Machine-learning estimates:

[ML-r2SCAN meta-GGA] (001)-oriented CuPdSn surface (space group I4/mmm): work function = 4.4 eV
[ML-r2SCAN meta-GGA] (100)-oriented VMo4Nb3 surface (space group I4/mcm): work function = 4.2 eV
[ML-r2SCAN meta-GGA] YFeSb2 (space group P4/nmm), (100) surface: work function = 4.0 eV
[ML-r2SCAN meta-GGA] Bi3Rh (space group Pm-3n), (100) surface: work function = 4.1 eV
[ML-r2SCAN+rVV10] NdGaTe2 (space group P-6m2), (0001) surface: work function = 4.5 eV
[ML-r2SCAN meta-GGA] (110)-oriented VIr2Zn surface (space group P4/mmm): work function = 4.7 eV
[ML-r2SCAN meta-GGA] (11-2)-oriented Pd2Ga5 surface (space group C2/c): work function = 4.4 eV
[ML-r2SCAN meta-GGA] (001)-oriented Mg3ZnCd2In3Bi6 surface (space group P4mm): work function = 4.2 eV